ML estimates (not calculations)

Calculations on monoclinic Zn<sub>2</sub>As<sub>2</sub>O<sub>7</sub> [P2<sub>1</sub>/c] with ML-r2SCAN+rVV10 yield an estimated direct gap E<sub>g</sub>^dir of 2.80 eV.
Calculations on Ba4In2Se5 [R-3m] with ML-r2SCAN+U+rVV10 yield an estimated direct gap E<sub>g</sub>^dir of 1.53 eV.
With ML-r2SCAN+rVV10, we obtain for monoclinic La<sub>4</sub>As<sub>2</sub>Se<sub>3</sub> [C2/c] an estimated direct gap E<sub>g</sub>^dir of 0.93 eV.
Calculations on monoclinic Al<sub>2</sub>MnMgBa<sub>2</sub>F<sub>14</sub> [C2/c] with ML-r2SCAN+U yield an estimated direct gap E<sub>g</sub>^dir of 5.50 eV.